Estimates, from a fitted model

compound | ML-estimated band gap [eV]
Ba2 Cr1 O6 Sb1 | 2.28
Ag1.9502K0.0398Te | 0.26
Ga1.72Sb0.28Te0.15 | 0.73
PbI1.5Cl0.5 | 2.65
In4 S7 Sn1 | 1.95
CsPbBr0.92Cl2.08 | 2.72
In0.53Ga0.37Al0.1P0.6As0.4 | 1.60
WS0.52Se1.48 | 1.75
As0.94GaP0.06 | 1.46
Cd3 La2 Na4 O16 Se4 | 4.35
Sc2ZnO4 | 5.06
Cs1 Pb1 S3 Y1 (Cmcm) | 2.17
Ba1 Ga2 O4 (Fd-3m) | 4.84
rubidium beryllium phosphate | 7.70
O0.92Se0.08 | 3.66
Ba1 P2 Si1 | 1.85